Ni4Ge3As [Pm] | ML-r2SCAN | magnitude of the spin polarisation P at the Fermi energy 4 %
Fe2Au [Pnma, No. 62] | ML-r2SCAN | magnitude of the spin polarisation P at the Fermi energy 51 %
Tc4Ru3Ga2 [P-1] | ML-r2SCAN | magnitude of the spin polarisation P at the Fermi energy 1 %
Fe64RhAs63 [Pm-3m, No. 221] | ML-r2SCAN | magnitude of the spin polarisation P at the Fermi energy 1 %
LiCo2Ca [I4/mmm, No. 139] | ML-r2SCAN | magnitude of the spin polarisation P at the Fermi energy 9 %
NbV2S4 [P2_1/m, No. 11] | ML-r²SCAN+rVV10 | magnitude of the spin polarisation P at the Fermi energy 0 %
Sr2CaSi6Ir2Au4 [P63mc] | ML-r2SCAN | magnitude of the spin polarisation P at the Fermi energy 4 %
Co3Cu4 [I4/mmm, No. 139] | ML-r2SCAN | magnitude of the spin polarisation P at the Fermi energy 38 %